Estimates, from a fitted model

ML-estimated fundamental band gap [eV]
Co2Mo(I2O7)2 = 2.82
PrSc3V7Fe3O28 = 2.04
TlH4NCl0.6Br3.4 = 3.17
RbCrPdF6 = 2.54
Cd3Te2MoS10 = 2.09
MgGeAlN3 = 4.47
Cr1.9Ni0.1Se3 = 0.67
Cd2GeS4 = 2.67